Estimates, from a fitted model

For each compound: ML-estimated indentation hardness [GPa]; ML-estimated total thermal conductivity [W/(cm K)]; ML-estimated Debye characteristic temperature [kelvins]
NbRuSeTaV, 6.2 0.053 270
Ag8Se6Si, 0.99 0.00247 150
GeNbTm, 5.4 0.106 290
BCu3Y, 6.5 0.300 350
CErNi3, 5.8 0.124 310
Lu7Rh3, 3.31 0.0434 170
As2B2FeIr5, 8.8 0.052 280
FeMnNi, 2.65 0.484 400
KS3SmSr, 1.90 0.0241 280
BCoSr, 5.0 0.141 280
Nd3Ba3MgNa3Se10, 2.05 0.0107 220
Er2InIr4Pd2, 5.7 0.183 240
La23Pt12Tb6, 2.57 0.0080 160
Cu1.1Pt0.83Pd0.14Bi0.97S2.94Te0.02, 1.50 0.0116 210
Mo6.3Co6.7, 9.3 0.249 410
Al6Sb, 2.61 0.383 350